Estimates, from a fitted model

For each compound: ML-estimated enthalpy of formation [eV/atom]; ML-estimated volume per atom V₀ [Å³]
Sr0.6Rb0.4O2 is -1.72 16.40
Y3S4 is -2.36 21.6
Na3GaF6 (sodium hexafluorogallate) is -3.06 12.36
Cd7Ni3 (Im-3m) is -0.05 18.15
Ta3Al is -0.16 17.35
AgBrO2F2 is -0.55 15.73
Ni3Sb7 (Im-3m) is -0.20 21.1
Cs4Ti2AuBr15 is -1.51 34.7
SCoF is -1.31 13.74
ReBr4 is -0.47 29.3
Mg8ZnTe2O15 is -2.51 10.54
Mg0.8Bi0.2O is -2.55 11.33
NaSiBiO4 is -2.26 13.68
AsCl3O is -0.81 24.6
Rb2HNO4 is -1.18 16.16
BaSO3 is -2.48 16.12
LiBrO3 (P213) is -0.73 13.33
Sm0.92Pr0.08CoO2.982 is -2.61 10.73
Cs2PdF4 is -2.43 23.3
Li2WS4 is -0.94 23.1
Zn2PdS4 is -0.67 19.75
MgH8SeO8 is -1.26 9.48
EuN6O10 is -0.66 13.89
CeGa3 is -0.59 20.9
Cu1.96S0.9Pt0.1 (P43212) is -0.26 14.98
RbSi2 (Pnma) is -0.12 29.5
Te7In is -0.10 33.1
FeMoSe4 is -0.46 21.3
CsLa(TeO3)2 (Pnma) is -2.04 19.13
Nb5Sn3 is -0.27 19.17
ErCo2Br7 is -1.21 28.4
KFe13 is 0.07 13.43